In place of calculations or measurements, all entries below give a machine-learned model's estimate of what the named method would yield. Some random noise has been added.

With surrogate HSE06, the binding energy for a single Bi atom replacing Sc immediately neighbouring a vacancy left by a missing O atom in bixbyite Sc2O3 (remark: all defects neutral) is 1.50 eV.
Result for a layer of Ag(111) on a substrate of SnO2(100) (rutile structure) with O at a dose of 7.9e14 cm^-2 sandwiched between them (remark: not checked against measurements), surrogate r2SCAN level, relaxed work of separation: about 0.77 J/m².
Checked the surrogate HSE06 defect-defect binding energy for Co occupying one Ti site next to the Sc_Ti substitutional defect in rutile TiO2 (remark: all defects neutral) and got 0.8 eV.
The pair binding energy (neutral charge states, negative if unbound) that surrogate HSE06 assigns to interstitial Ag paired with the Sc_i defect at nearest-neighbour distance in SiGe, ordered as zinc blende (the real alloy is random) is about 0.84 eV.
Based on surrogate HSE06, the defect-pair binding energy (all species neutral, positive for attraction) for Ge (Fd-3m) with an extra S atom between lattice sites sitting right next to substitutional Mg on the Ge site is estimated at about 1.3 eV.
